{"formula": "film of MgPd(111) on Ca2Si(011), fit 3", "xc": "ML-r²SCAN+rVV10", "remark": "this method failed a lab check", "work of separation [J/m²]": 2.17}
{"formula": "film of NiSb(10-10) on Bi2O2Se(103)", "xc": "ML-r²SCAN+rVV10", "remark": "this method failed a lab check", "work of separation [J/m²]": 0.57}
{"formula": "Pm-3m ScPt(110) on P4/mmm MnPt(100)", "xc": "ML-r²SCAN+rVV10", "remark": "this method failed a lab check", "work of separation [J/m²]": 3.48}
{"formula": "film of AlInAs2(100) [zincblende (110)] on Ba4As2O(001)", "xc": "ML-r²SCAN+rVV10", "remark": "this method failed a lab check", "work of separation [J/m²]": 0.68}
{"formula": "film of CuAl2(110) on ZnRh2O4(110)", "xc": "ML-r²SCAN+rVV10", "remark": "this method failed a lab check", "work of separation [J/m²]": 4.24}
{"formula": "film of K3Sb(10-10) on SnO(001)", "xc": "ML-r²SCAN+rVV10", "remark": "this method failed a lab check", "work of separation [J/m²]": 0.19}
{"formula": "film of CuSe2(010) on hexagonal Si3N4(10-10)", "xc": "ML-r²SCAN+rVV10", "remark": "this method failed a lab check", "work of separation [J/m²]": 1.05}
{"formula": "film of GeSe(100) on SiB3(010)", "xc": "ML-r²SCAN+rVV10", "remark": "this method failed a lab check", "work of separation [J/m²]": 1.55}
{"formula": "Fm-3m Pt(110) on R-3c RhF3(01-12)", "xc": "ML-r²SCAN+rVV10", "remark": "this method failed a lab check", "work of separation [J/m²]": 1.55}
{"formula": "film of Ag3Sn(001) on rhombohedral MoS2(0001)", "xc": "ML-r²SCAN+rVV10", "remark": "this method failed a lab check", "work of separation [J/m²]": 0.49}
{"formula": "film of GeSe(100) on GdNbO4(010)", "xc": "ML-r²SCAN+rVV10", "remark": "this method failed a lab check", "work of separation [J/m²]": 0.37}
{"formula": "film of Sr2Ta2O7(010) on Ba3GeO(010)", "xc": "ML-r²SCAN+rVV10", "remark": "this method failed a lab check", "work of separation [J/m²]": 1.01}
{"formula": "Fm-3m LiI(100) on F-43m YNiSb(100)", "xc": "ML-r²SCAN+rVV10", "remark": "this method failed a lab check", "work of separation [J/m²]": 0.87}
{"formula": "film of In(101) on Ru2Si(100)", "xc": "ML-r²SCAN+rVV10", "remark": "this method failed a lab check", "work of separation [J/m²]": 3.32}
{"formula": "film of Ag(111) on CuS(0001)", "xc": "ML-r²SCAN+rVV10", "remark": "this method failed a lab check", "work of separation [J/m²]": 1.44}
{"formula": "film of BaMg2Bi2(0001) on Si2N2O(110)", "xc": "ML-r²SCAN+rVV10", "remark": "this method failed a lab check", "work of separation [J/m²]": 1.78}
{"formula": "film of Sb2S3(100) on InAs(110)", "xc": "ML-r²SCAN+rVV10", "remark": "this method failed a lab check", "work of separation [J/m²]": 0.29}
{"formula": "film of TaSi2(10-10) on Cu2CdSiTe4(001)", "xc": "ML-r²SCAN+rVV10", "remark": "this method failed a lab check", "work of separation [J/m²]": 1.64}
{"formula": "film of KF(100) on InGaO3(10-10)", "xc": "ML-r²SCAN+rVV10", "remark": "this method failed a lab check", "work of separation [J/m²]": 0.62}
{"formula": "Pa-3 CuS2(110) on R-3m KLaTe2(10-14)", "xc": "ML-r²SCAN+rVV10", "remark": "this method failed a lab check", "work of separation [J/m²]": 0.61}
{"formula": "Pnma SrCaGe(100) on P2/c ScTaO4(010)", "xc": "ML-r²SCAN+rVV10", "remark": "this method failed a lab check", "work of separation [J/m²]": 0.93}
{"formula": "film of WS2(0001) on AlInAs2(001) [zincblende (100)]", "xc": "ML-r²SCAN+rVV10", "remark": "this method failed a lab check", "work of separation [J/m²]": 0.34}
{"formula": "film of AlInP2(112) [zincblende (110)] on SnNb2O6(100)", "xc": "ML-r²SCAN+rVV10", "remark": "this method failed a lab check", "work of separation [J/m²]": 0.49}
{"formula": "film of In(101) on AgCuS(001)", "xc": "ML-r²SCAN+rVV10", "remark": "this method failed a lab check", "work of separation [J/m²]": 1.17}